# Machine-learning estimates

- calcium aluminum sulfide (CaAl2S4) [Fddd, orthorhombic], aluminum-on-calcium antisite defect, in the growth limit that most favours this defect: ML-r2SCAN with HSE06 band edges (remark: further charges may be stable) formation energy with Fermi level in mid gap 1.65 eV
- barium magnesium molybdenum oxide (Ba2MgMoO6) [Fm-3m, cubic], substitutional potassium on the barium site: ML-DD-RSH-CAM (remark: further charges may be stable) transition level above valence band (0/-1) 1.56 eV
- amorphous Al58La31Sb11 oxide: an ML model of a learned potential density 4.37 g/cm³
- LaAl0.5Lu0.5O3/KNbO3 interface, coherently strained to (001)-oriented SrTiO3: an ML model of a dielectric-dependent hybrid+SOC (remark: this method failed a lab check) electron barrier from the first layer into the second -3.90 eV
- MnSeO3 [Pnma, orthorhombic], (001) facet: ML-r2SCAN+U ionization potential 5.89 eV
- V-Ir-Ga compound V2Ir3Ga [P4/mmm, tetragonal]: ML-r²SCAN shear modulus 132 GPa
- Ba3AmSb3O17 [R-3c]: ML-r²SCAN estimated band gap 1.22 eV
- amorphous Bi63Te33Ge4 oxide: ML-r2SCAN+rVV10 (remark: a learned potential made the glass) Young's modulus 42.5 GPa